Machine-learning estimates, not calculations

Crystal	System	Method	Result
polar orthorhombic HfO2	Na interstitial in the first coordination shell of the Zr_Hf substitutional defect	ML-predicted HSE06	binding energy of the complex formed via Zr_Hf(-1) + Na_i(+1) → Zr_Hf–Na_i(0) 0.38 eV
rock-salt MgO	nearest-neighbour configuration of Zn at a site normally held by Mg and one Cd atom in place of a host Mg atom	surrogate HSE06	energy gain upon Cd_Mg(0) + Zn_Mg(+1) → Cd_Mg–Zn_Mg(+1) 0.21 eV
wurtzite AlN	La_Al substitution next to substitutional Mg on the Al sublattice	ML-HSE06	binding energy when E_F lies at mid-gap 0 eV
wurtzite GaN	Br on the N sublattice adjacent to Be at an interstitial site	ML-HSE06	binding energy for all-neutral constituents 0.52 eV